Machine-learning estimates, not calculations

{"compound": "Zr2Se(010)/Re(0001)", "method": "surrogate r²SCAN+rVV10", "work of separation [J m-2]": 3.6}
{"compound": "TiN(001)/Nb2O5(100)", "method": "surrogate r²SCAN+rVV10", "remark": "this method failed a lab check: a work of adhesion's change between two substrates", "work of separation [J m-2]": 1.58}
{"compound": "Ta2Ni(110)/WC(10-10)", "method": "surrogate r²SCAN+rVV10", "work of separation [J m-2]": 5.88}
{"compound": "Sn(100)/B6O(01-12)", "method": "surrogate r²SCAN+rVV10", "remark": "this method failed a lab check: work of separation", "work of separation [J m-2]": 1.99}
{"compound": "BAs(100)/NaBr(100)", "method": "surrogate r²SCAN+rVV10", "work of separation [J m-2]": 0.2}
{"compound": "In4Se3(010)/TiPtGe(100)", "method": "surrogate r²SCAN+rVV10", "work of separation [J m-2]": 1}
{"compound": "F-43m BeTe(100) on I-43m Li3NbO4(100)", "method": "surrogate r²SCAN+rVV10", "work of separation [J m-2]": 1.07}
{"compound": "TmIn3(100)/Ti3Al(10-10)", "method": "surrogate r²SCAN+rVV10", "work of separation [J m-2]": 2.91}